Compound  Symmetry  System  Method  Remark  IP [eV]
CaAlZrN3  P21  (001) surface  ML-DFT (r2SCAN)  -  4.30
Na8Li4AlGa3Sb8(001) slab  P-1  -  ML-r2SCAN+rVV10  -  3.19
Na2ZnGeSe4(10-1) slab  C2/c  -  ML-DFT (r2SCAN)  -  5.17
La2EuS4(114) slab  I-42d  -  ML-r2SCAN+rVV10  -  3.06
CaBaCo2O6(100) slab  Pmc21  -  ML-DFT (r2SCAN)  -  4.33
Cs2MgP2O6(10-17) slab  R-3m  -  ML-DFT (r2SCAN)  -  4.46
PbIn2Se5  Cmcm  (010) surface  ML-r2SCAN+rVV10  -  5.64
ScClF4(101) slab  P21/c  -  ML-DFT (r2SCAN)  -  8.46
CaBiO2Cl(100) slab  P21/m  -  ML-r2SCAN+rVV10  -  6.69
Dy2GeTeS3  Immm  (100) surface  ML-r2SCAN+rVV10  4f levels left out  5.05
Cs4Na2Ti2O7(101) slab  P21/c  -  ML-DFT (r2SCAN)  -  3.51
InGa2P3  Cc  (101) surface  ML-r2SCAN+rVV10  -  5.54